Machine-learning estimates, not calculations

ML-predicted r2SCAN+rVV10 predicts that Ta6S(10-1) [C2/c]/TbMg(110) [Pm-3m] has a work of separation of 2.59 J/m².

ML-predicted r2SCAN+rVV10 predicts that YPt3(100) [Pm-3m]/PtO2(010) [Pnnm] (remark: this method failed a lab check: work of separation) has a work of separation of 3.85 J/m².

ML-predicted r2SCAN+rVV10 gives CdAs2(110) [I4_122]/CuAlTe2(110) [I-42d] a work of separation of 0.62 J/m².

ML-predicted r2SCAN+rVV10 gives Cr5B3(101) [I4/mcm]/Tm(0001) [P6_3/mmc] a work of separation of 4.26 J/m².

ML-predicted r2SCAN+rVV10 predicts that MgAg(110) [Pm-3m]/NbB(010) [Cmcm] has a work of separation of 2.76 J/m².

ML-predicted r2SCAN+rVV10 gives V3Sb(111) [Pm-3n]/PtTe2(0001) [P-3m1] a work of separation of 2.43 J/m².

ML-predicted r2SCAN+rVV10 predicts that Fe(110) [Im-3m]/W5Si3(100) [I4/mcm] has a work of separation of 3.06 J/m².

ML-predicted r2SCAN+rVV10 predicts that Cs2TeBr6(111) [Fm-3m]/BaMg2P2(0001) [P-3m1] has a work of separation of 0.42 J/m².

ML-predicted r2SCAN+rVV10 gives Fm-3m NiSi2(111) on Cmcm InBr(110) (remark: this method failed a lab check: work of separation) a work of separation of 0.58 J/m².

ML-predicted r2SCAN+rVV10 predicts that V3B4(001) [Immm]/ErSb(100) [Fm-3m] has a work of separation of 2.98 J/m².

ML-predicted r2SCAN+rVV10 predicts that ScB12(111) [Fm-3m]/TiGe2(010) [Fddd] has a work of separation of 3.35 J/m².

ML-predicted r2SCAN+rVV10 predicts that AuZn(110) [Pm-3m]/BaZrN2(001) [P4/nmm] (remark: this method failed a lab check: work of separation) has a work of separation of 1.06 J/m².

ML-predicted r2SCAN+rVV10 gives PdAs2(100) [Pa-3]/ScSb(100) [Fm-3m] a work of separation of 1.33 J/m².

ML-predicted r2SCAN+rVV10 gives Ca(111) on MgB-ended MgB2(10−14) (aluminium diboride structure) (remark: this method has passed no lab check, and failed one on pairs that react) a work of separation of 1.98 J/m².

ML-predicted r2SCAN+rVV10 predicts that VP(10-10) [P6_3/mmc]/LaCuOS(001) [P4/nmm] (remark: this method failed a lab check: work of separation) has a work of separation of 1.35 J/m².

ML-predicted r2SCAN+rVV10 predicts that Co2Al9(101) [P2_1/c]/GaGeTe(0001) [R-3m] (remark: this method failed a lab check: work of separation) has a work of separation of 0.65 J/m².